Source of all values: a machine-learned model estimating the named method's output, not calculations or measurements. Some random noise has been added.

[ML-predicted HSE06] The complex binding energy for neutral pair from neutral constituents (positive means attraction) for a vacancy–N defect pair (V_{O}–Nᵢ) in HZO (Pc, alloy with ordered site occupancy) is 7.06 eV.
The ML-predicted HSE06 value of the pairing energy (neutral pair from neutral constituents, energy cost of separating the pair) for the complex formed by the Ni interstitial and the Cl interstitial (Ni_{i}–Cl_{i}) in wurtzite beryllium monoxide (P63mc) is about 5.4 eV.
This section concerns the Ir (001)/β-gallia-type Ga2O3 (100) junction incorporating 4.3 atoms/nm² of Cl (remark: not checked against measurements), whose relaxed separation work in ML-predicted r2SCAN is about 0.11 J m-2.
The predicted complex binding energy for neutral defects (positive means attraction) for the Ti-Sb pair (Ti$_\text{i}$–Sb$_\text{C}$) in 4H-SiC, using ML-predicted HSE06, is 0.79 eV.
The ML-predicted HSE06 value of the binding energy (positive means attraction) for neutral pair from neutral constituents for a pair made of vanadium in an interstitial position and an Au atom occupying a Zn lattice site in zinc blende ZnS (F4̄3m) is 4.0 eV.
Turning to TaN-terminated Ta2N (10-11) coated with Au (001), with S at an areal density of 11.3 nm^-2 at the boundary (remark: not checked against measurements), the ML-predicted r2SCAN relaxed interfacial work of separation amounts to 0.7 J m-2.
In the case of a single N interstitial added to a vacancy whose nearest neighbours include four Mg in diamond cubic silicon, the sequential binding energy (energy with which the preformed neutral cluster holds one further neutral interstitial) from ML-predicted HSE06 is 3.2 eV.
Modelling the tungsten–aluminum complex (W_i–Al_i) in monoclinic ZrO2 with ML-predicted HSE06, one finds that the association energy (positive if bound) for neutral pair from neutral constituents is about -0.8 eV.
ML-predicted HSE06 puts the interstitial trapping energy for a single Zn interstitial attached to the S4V complex in elemental silicon (remark: all defects neutral) at about 0.8 eV.
If ML-predicted r2SCAN is used for a single vanadium interstitial at the interface of Si (111) with an overlayer of Cr3Ga (remark: an idealized interface), the resulting segregation energy (best interface site versus semiconductor bulk, negative values favour pile-up) is about -2.2 eV.
This section concerns substitutional S on the Ge site paired with Na in an interstitial position in zinc-blende SiGe (F4̄3m, ordered alloy), whose pair binding energy (neutral pair from neutral constituents, > 0 is attractive) in ML-predicted HSE06 is 0.9 eV.
Question: For a C–Au defect pair (C_i–Au_i) in cuprite Cu2O, what is the binding energy (neutral pair from neutral constituents, positive means attraction) in ML-predicted HSE06? Answer: about 1.1 eV.
Q: What is the ML-predicted r²SCAN+rVV10 relaxed work of separation (cost per unit area of detaching the film, with the impurity on the more favourable face) for the Ag (111)-on-OsO2 (101) interface carrying Mn at a dose of 3.1e14 cm^-2 (remark: this method has passed no lab check, and failed one on pairs that react)? A: 1.47 J m-2.
For a nearest-neighbor P(O)–S(i) pair in alpha-quartz silicon(IV) oxide (P3221, #154), the binding energy (positive means attraction) for neutral defects expected from ML-predicted HSE06 is about 2.3 eV.
Within the ML-predicted HSE06 approximation, the trap binding energy (last interstitial only, all species neutral, positive if trapped) for the vacancy-dopant cluster S3V in diamond cubic Si (Fd-3m) after capturing interstitial Sc takes the value 2.87 eV.
